Output of a DFT surrogate.

According to ML-r2SCAN+rVV10, the HfN(100)–ML InSe interface has a unrelaxed work of separation of 2.21 J/m².
According to ML-r2SCAN+D3, amorphous Si₃₂S₆₈ (remark: a learned potential made the glass) has a formation energy of -0.62 eV/atom.
At the ML-HSE level, SnTc₂O₈ in P3̄, no. 147 shows an electronic permittivity of 4.02.
According to ML-r²SCAN, a neutral S vacancy (V_{S}) in CaBi₂ZrS₆ in Fdd2, no. 43 (sulfur-rich environment) has a formation energy of 2.21 eV.
According to ML-r2SCAN+rVV10 with HSE06 band edges, a Sb₂Te₂Se(0001) [R3̄m]/YFeO₃(110) [Pnma] heterostructure has a valence offset (film less substrate) of 1.80 eV.
According to ML-r²SCAN, Sr2La21Ce9NpN36 in C2/c (remark: without LO-TO splitting) has a highest zone-center phonon frequency of 566 cm⁻¹.
According to ML-r2SCAN+rVV10, RbCd₃Br₇·4H₂O in P2₁/m, no. 11 has a hole mass of 3.18 m_e.
At the ML-r²SCAN level, Rb₃AgRu₂O₈ in P3̄m1, no. 164 shows an estimated band gap of 1.31 eV.